Estimated by a model fitted to DFT

At the surrogate r²SCAN+rVV10 level, β-MoTe2(001)/cubic LaNi2(100) shows a work per unit area to separate the interface into two free surfaces of 1.4 J m⁻². According to surrogate r²SCAN+rVV10, F-43m AlAs(110) on Fm-3m CaF2(110) has a work per unit area to separate the interface into two free surfaces of 1.2 J m⁻². At the surrogate r²SCAN+rVV10 level, hexagonal Ru(10-10)/tetragonal Nb3B2(111) shows a work per unit area to separate the interface into two free surfaces of 6 J m⁻². At the surrogate r²SCAN+rVV10 level, rhombohedral LiPb(11-20)/α-GaGeTe(0001) (remark: this method failed a lab check: work of separation) shows a work per unit area to separate the interface into two free surfaces of 0.3 J m⁻². According to surrogate r²SCAN+rVV10, La(001)/polar orthorhombic hafnia-type HfO2(100) (remark: this method failed a lab check: a work of adhesion's change between two substrates) has a reversible work per unit area to separate the interface into two free surfaces of 1.8 J m⁻². At the surrogate r²SCAN+rVV10 level, hexagonal ZrNi3(0001)/hexagonal Nb2AlC(0001) shows a work per unit area to separate the interface into two free surfaces of 4.8 J m⁻². According to surrogate r²SCAN+rVV10, stannite Cu2CdGeTe4(110)/cubic NbRuSb(110) has a work per unit area to separate the interface into two free surfaces of 1.6 J m⁻². According to surrogate r²SCAN+rVV10, cubic InSb(100)/cubic KZnF3(100) has a work per unit area to separate the interface into two free surfaces of 0.6 J m⁻². At the surrogate r²SCAN+rVV10 level, cubic CoSi2(110)/cubic PbSe(110) (remark: this method failed a lab check: work of separation) shows a work per unit area to separate the interface into two free surfaces of 1.2 J m⁻². According to surrogate r²SCAN+rVV10, C40 TaGe2(10-10)/cubic HfRu(100) has a work per unit area to separate the interface into two free surfaces of 4.2 J m⁻². At the surrogate r²SCAN+rVV10 level, C40 TaGe2(10-10)/hexagonal Zn(0001) shows a work per unit area to separate the interface into two free surfaces of 2.1 J m⁻². At the surrogate r²SCAN+rVV10 level, fluorite-type PrH2(110)/hexagonal Pd2Si(10-10) shows a work per unit area to separate the interface into two free surfaces of 2.3 J m⁻². According to surrogate r²SCAN+rVV10, rhombohedral Bi2Te3(0001)/hexagonal BaAgP(0001) has a work per unit area to separate the interface into two free surfaces of 0.7 J m⁻². At the surrogate r²SCAN+rVV10 level, orthorhombic SrNbO3(010)/cubic GaP(100) (remark: this method failed a lab check: work of separation) shows a work per unit area to separate the interface into two free surfaces of 2.2 J m⁻². According to surrogate r²SCAN+rVV10, trigonal Sc2C(0001)/hexagonal Zr(0001) has a work per unit area to separate the interface into two free surfaces of 3.2 J m⁻². At the surrogate r²SCAN+rVV10 level, cubic NbN(100)/cubic PbTe(100) (remark: this method failed a lab check: work of separation) shows a work per unit area to separate the interface into two free surfaces of 1.1 J m⁻². At the surrogate r²SCAN+rVV10 level, Cmc21 BaZnF4(110) on Fm-3m MgO(100) shows a work per unit area to separate the interface into two free surfaces of 0.9 J m⁻². According to surrogate r²SCAN+rVV10, I41md NbAs(101) on P4/mbm Mo3B2(110) has a work per unit area to separate the interface into two free surfaces of 4.1 J m⁻². According to surrogate r²SCAN+rVV10, orthorhombic YCuS2(100)/cubic KBr(100) has a work per unit area to separate the interface into two free surfaces of 0.3 J m⁻². According to surrogate r²SCAN+rVV10, kesterite Cu2ZnGeTe4(001)/cubic KCl(100) has a work per unit area to separate the interface into two free surfaces of 0.3 J m⁻². According to surrogate r²SCAN+rVV10, cubic TbHg(100)/orthorhombic Ir3Si4(100) has a work per unit area to separate the interface into two free surfaces of 3.6 J m⁻². At the surrogate r²SCAN+rVV10 level, tetragonal ZrH2(101)/bcc Cr(100) shows a work per unit area to separate the interface into two free surfaces of 2.6 J m⁻². At the surrogate r²SCAN+rVV10 level, tetragonal Hf3Ge2(100)/tetragonal KAlF4(001) (remark: this method failed a lab check: work of separation) shows a work per unit area to separate the interface into two free surfaces of 0.7 J m⁻². At the surrogate r²SCAN+rVV10 level, cubic SrMg(100)/cubic V3Si(100) shows a work per unit area to separate the interface into two free surfaces of 2.3 J m⁻². According to surrogate r²SCAN+rVV10, R-3m Bi2Te2Se(0001) on P63mc AlN(11-20) has a work per unit area to separate the interface into two free surfaces of 0.5 J m⁻². At the surrogate r²SCAN+rVV10 level, delafossite PtCoO2(0001)/rhombohedral RbTbSe2(0001) (remark: this method failed a lab check: work of separation) shows a work per unit area to separate the interface into two free surfaces of 1.1 J m⁻². According to surrogate r²SCAN+rVV10, trigonal GeO2(10-11)/rhombohedral CrGeTe3(0001) has a work per unit area to separate the interface into two free surfaces of 0.4 J m⁻². According to surrogate r²SCAN+rVV10, P4/mmm K2PdCl4(001) on F-43m BeS(100) has a work per unit area to separate the interface into two free surfaces of 0.5 J m⁻². At the surrogate r²SCAN+rVV10 level, R-3m BaGeF6(10-10) on Fm-3m KI(110) shows a work per unit area to separate the interface into two free surfaces of 0.4 J m⁻². At the surrogate r²SCAN+rVV10 level, trigonal SrMg2As2(10-11)/orthorhombic BaI2(001) shows a work per unit area to separate the interface into two free surfaces of 0.3 J m⁻². At the surrogate r²SCAN+rVV10 level, rhombohedral LaAlO3(01-12)/cubic Mg2Ge(111) shows a work per unit area to separate the interface into two free surfaces of 1.2 J m⁻². According to surrogate r²SCAN+rVV10, RuAl(110)/Pd-terminated PdCoO2(0001) (remark: this method has passed no lab check, and failed one on pairs that react) has a reversible work per unit area to separate the interface into two free surfaces of 4.9 J m⁻².